Machine-learning estimates for real and hypothetical materials (not calculations)

With ML-r²SCAN with HSE06 band edges, we obtain for Ca vacancy in Ca7NbSi4O17F [Pc] (in the growth that favours it most) (remark: further charges may be stable) a defect formation energy at mid-gap of 1.18 eV.
With ML-r²SCAN+rVV10 with HSE06 band edges, we obtain for Si on Se's site in CsSmSiBi2Se7 [P-1] (in the growth that favours it most) (remark: further charges may be stable) a defect formation energy at mid-gap of 2.54 eV.
Calculations on Li_Mg in orthorhombic MgSiN2 (magnesium silicon nitride) [Pna21] (in the growth that favours it most) with ML-r²SCAN with HSE06 band edges (remark: further charges may be stable) yield a defect formation energy at mid-gap of 0.29 eV.
With an ML model of the study of a defect (r²SCAN+rVV10, against HSE06's band edges), we obtain for O on Cl's site in NaRbPtCl4 [Pcca] (remark: further charges may be stable) a mid-gap defect formation energy in the most favourable chemical-potential limit of 1.91 eV.
With ML-r²SCAN with HSE06 band edges, we obtain for Ac vacancy in AcGa2Ge2O8 [P21/c] (in the growth that favours it most) (remark: further charges may be stable) a defect formation energy at mid-gap of 4.11 eV.
With an ML model of the study of a defect (r²SCAN, against HSE06's band edges), we obtain for interstitial H in ZrO2 [Pca21] (remark: further charges may be stable) a mid-gap defect formation energy in the most favourable chemical-potential limit of 0.99 eV.
Calculations on V_Sc in rhombohedral BiScO3 (bismuth scandate) [R3c] with an ML model of the study of a defect (r²SCAN, against HSE06's band edges) (remark: further charges may be stable) yield a mid-gap defect formation energy in the most favourable chemical-potential limit of 0.49 eV.
With ML-r²SCAN with HSE06 band edges, we obtain for Cs_i in monoclinic CsFeSe2 [C2/c] (in the growth that favours it most) (remark: further charges may be stable) a defect formation energy at mid-gap of 1.96 eV.
Calculations on C on O's site in Ba2TiO4 [P21/c] (in the growth that favours it most) with ML-r²SCAN with HSE06 band edges (remark: further charges may be stable) yield a defect formation energy at mid-gap of 3.25 eV.
With ML-r²SCAN with HSE06 band edges, we obtain for Te on Sr's site in Sr3TeO6 [P21/c] (in the growth that favours it most) (remark: further charges may be stable) a defect formation energy at mid-gap of 2.21 eV.
With an ML model of the study of a defect (r²SCAN, against HSE06's band edges), we obtain for S_i in orthorhombic CaPdO3 [Cmcm] (remark: further charges may be stable) a mid-gap defect formation energy in the most favourable chemical-potential limit of 5.87 eV.
With an ML model of the study of a defect (r²SCAN+rVV10, against HSE06's band edges), we obtain for Ag_i in monoclinic CsRbAuP [P21/m] (remark: further charges may be stable) a mid-gap defect formation energy in the most favourable chemical-potential limit of 1.60 eV.
Calculations on Mg on Ga's site in InGaO3 [P63/mmc] with an ML model of the study of a defect (r²SCAN, against HSE06's band edges, with one trapped carrier's self-interaction removed) (remark: further charges may be stable) yield a mid-gap defect formation energy in the most favourable chemical-potential limit of 1.41 eV.
Calculations on V_O in monoclinic Zn2WO5 [C2/c] with an ML model of the study of a defect (r²SCAN, against HSE06's band edges) (remark: further charges may be stable) yield a mid-gap defect formation energy in the most favourable chemical-potential limit of -0.64 eV.
Calculations on H_i in monoclinic MgBe2S3 [Cc] (in the growth that favours it most) with ML-r²SCAN with HSE06 band edges (remark: further charges may be stable) yield a defect formation energy at mid-gap of 2.02 eV.
Calculations on Cl_O in triclinic SrGeO3 (strontium germanate) [P-1] (in the growth that favours it most) with ML-r²SCAN with HSE06 band edges (remark: further charges may be stable) yield a defect formation energy at mid-gap of 1.20 eV.
With ML-r²SCAN+rVV10 with HSE06 band edges, we obtain for Zn on Li's site in K2LiGaAs2 [Cmce] (in the growth that favours it most) (remark: further charges may be stable) a defect formation energy at mid-gap of 0.41 eV.
Calculations on Na_Ba in orthorhombic Ba2Nb2O7 [Cmc21] (in the growth that favours it most) with ML-r²SCAN with HSE06 band edges (remark: further charges may be stable) yield a defect formation energy at mid-gap of 0.52 eV.
Calculations on S_Sb in orthorhombic Sr5Sb2O2 [Ima2] with an ML model of the study of a defect (r²SCAN+rVV10, against HSE06's band edges) (remark: further charges may be stable) yield a mid-gap defect formation energy in the most favourable chemical-potential limit of 0.41 eV.
With ML-r²SCAN with HSE06 band edges, we obtain for Pt_Sb in orthorhombic ZnSb (zinc monoantimonide) [Pbca] (in the growth that favours it most) (remark: further charges may be stable) a defect formation energy at mid-gap of 1.79 eV.
With ML-r²SCAN with HSE06 band edges, we obtain for Nb_i in triclinic KLi4NbO5 [P-1] (in the growth that favours it most) (remark: further charges may be stable) a defect formation energy at mid-gap of 3.04 eV.
Calculations on Mg_i in triclinic ordered Mg0.5Zn0.5S [P1] (in the growth that favours it most) with ML-r²SCAN+rVV10 with HSE06 band edges (remark: further charges may be stable) yield a defect formation energy at mid-gap of 1.70 eV.
With ML-r²SCAN with HSE06 band edges, we obtain for Sc_S in tetragonal Sn2O(SO4) (tin(II) oxysulfate) [P-421c] (in the growth that favours it most) (remark: further charges may be stable) a defect formation energy at mid-gap of 1.30 eV.
With ML-r²SCAN+rVV10 with HSE06 band edges, we obtain for Cl_S in rhombohedral CdInPS [R3m] (in the growth that favours it most) (remark: further charges may be stable) a defect formation energy at mid-gap of 0.02 eV.